Estimated by a model fitted to DFT

| formula | functional | remark | work of separation per unit area [J/m^2] |
|---|---|---|---|
| I-42d CdGeAs2(100) on Cmcm Sr3Sn2O7(100) | estimated r2SCAN+rVV10 | - | 0.64 |
| C2/m Ni3Sn4(100) on Cmc21 Bi2GeO5(110) | estimated r2SCAN+rVV10 | this method failed a lab check: work of separation | 1.41 |
| Co₂B(211)/ZrN(100) | estimated r2SCAN+rVV10 | - | 3.05 |
| F-43m SiC(110) on R-3m Sr2NI(10-14) | estimated r2SCAN+rVV10 | - | 1.57 |
| PrHg(111)/LaBi(100) | estimated r2SCAN+rVV10 | - | 1.23 |
| ZrIr₃(100)/Ba₂ZrS₄(001) | estimated r2SCAN+rVV10 | this method failed a lab check: work of separation | 1.87 |
| Pm-3m RuAl(110) on P63/mmc MoTe2(0001) | estimated r2SCAN+rVV10 | this method failed a lab check: work of separation | 1.45 |
| WB(112)/BaPd(010) | estimated r2SCAN+rVV10 | - | 1.81 |
| Pnnm Pd2B(010) on P4/mmm SrNb4O6(001) | estimated r2SCAN+rVV10 | - | 1.48 |
| PdAs₂(111)/NiAl(111) | estimated r2SCAN+rVV10 | - | 3.25 |
| NaHoS₂(101̄4)/MgSiN₂(010) | estimated r2SCAN+rVV10 | - | 0.84 |
| ZrSiO₄(100)/InN(101̄0) | estimated r2SCAN+rVV10 | - | 0.96 |